Machine-learning estimates, not calculations

Compound & Theory & Work of separation [J/m²] \\
\hline
palladium monotelluride (10-10)/niobium carbide (100) interface & ML-predicted r²SCAN+rVV10 & 0.9 \\
platinum (110)/titanium disilicide (010) (Cmcm) interface & ML-predicted r²SCAN+rVV10 & 4.8 \\